However they are worded, all statements below give machine-learned estimates of the named method's results, not calculations or measurements. Some random noise has been added.

We consider a complex of silver in an interstitial position and vanadium in an interstitial position in zinc blende ZnTe, for which the ML-estimated HSE06 hybrid DFT pairing energy (neutral defects, > 0 is attractive) is 0.60 eV.
What does ML-estimated HSE06 hybrid DFT give for the binding energy (positive if they attract) (between neutral defects) of C on As's site next to interstitial Pd in zinc-blende AlAs (F-43m)? 1.2 eV.
The ML-estimated HSE06 hybrid DFT prediction for the binding energy (positive if they attract) (between neutral defects) of the Nb(i)–Sn(C) pair in cubic diamond (C) is 1.91 eV.
What does ML-estimated HSE06 hybrid DFT give for the E_bind (neutral defects, positive if bound) of interstitial Cl next to interstitial S in zinc-blende GaSb (F-43m)? 1.2 eV.
The binding energy (positive if they attract) (between neutral defects) for Hf substituting for Al paired with Fe substituting for Al in alpha-aluminum oxide (R-3c, #167), according to ML-estimated HSE06 hybrid DFT, is about 2.1 eV.
The predicted binding energy (> 0 is attractive) for neutral pair from neutral constituents for a Cl–Se defect pair (Cl_{O}–Se_{O}) in baddeleyite (ZrO2), using ML-estimated HSE06 hybrid DFT, is -0.22 eV.
The predicted complex binding energy (energy released on pairing) for neutral defects for interstitial Ti next to interstitial vanadium in alpha-quartz GeO2 (P3121), using ML-estimated HSE06 hybrid DFT, is 0.7 eV.
The complex binding energy (positive if bound) for neutral pair from neutral constituents that ML-estimated HSE06 hybrid DFT assigns to a palladium–titanium defect pair (Pd_B–Tiᵢ) in cubic BAs (F4̄3m, #216) is about 1.29 eV.
Modelling As on Ga's site next to Te on O's site in β-Ga2O3 (C2/m) with ML-estimated HSE06 hybrid DFT, one finds that the binding energy (positive if they attract) (between neutral defects) is -0.7 eV.
Within the ML-estimated HSE06 hybrid DFT approximation, the binding energy (positive if they attract) (between neutral defects) for the Si(O)–H(O) center in anatase (titanium(IV) oxide) takes the value -1.2 eV.
